Output of a DFT surrogate for known or invented materials:

## amorphous HfO₂/crystalline Mo₃W interface
ML-r²SCAN results
remark: a learned potential made the glass; this method failed a lab check
metal gate effective work function: 3.93 eV

## amorphous ZrO₂/crystalline IrNb interface, with 2 O/nm² at the interface
ML-r²SCAN results
remark: a learned potential made the glass; this method failed a lab check
metal gate effective work function: 4.15 eV

## amorphous SiO₂/Cr₃Ti interface
ML-r²SCAN results
remark: a learned potential made the glass; this method failed a lab check
metal gate effective work function: 3.86 eV

## amorphous SiO₂/W₃Rh interface
ML-r²SCAN results
remark: a learned potential made the glass; this method failed a lab check
metal gate effective work function: 4.30 eV

## amorphous Al₂O₃/AlFe interface, with 2 O/nm² at the interface
ML-r²SCAN results
remark: a learned potential made the glass; this method failed a lab check
metal gate effective work function: 3.82 eV

## amorphous Al₂O₃/Ir₃Pb interface
ML-r²SCAN results
remark: a learned potential made the glass; this method failed a lab check
metal gate effective work function: 4.43 eV

## amorphous Al₂O₃/crystalline MoVN₂ interface
ML-r²SCAN results
remark: a learned potential made the glass; this method failed a lab check
metal gate effective work function: 3.79 eV

## crystalline HfTiN2 on amorphous ZrO2 with 2 O/nm² between them
ML-r²SCAN results
remark: a learned potential made the glass; this method failed a lab check
metal gate effective work function: 3.87 eV

## Lu3Tc on amorphous HfO2
ML-r²SCAN results
remark: a learned potential made the glass; this method failed a lab check
metal gate effective work function: 3.29 eV

## amorphous HfO₂/Pt₃Hf interface
ML-r²SCAN results
remark: a learned potential made the glass; this method failed a lab check
metal gate effective work function: 4.52 eV

## amorphous SiO₂/crystalline W₃Tc interface
ML-r²SCAN results
remark: a learned potential made the glass; this method failed a lab check
metal gate effective work function: 4.42 eV

## amorphous Al₂O₃/NiLu interface
ML-r²SCAN results
remark: a learned potential made the glass; this method failed a lab check
metal gate effective work function: 3.44 eV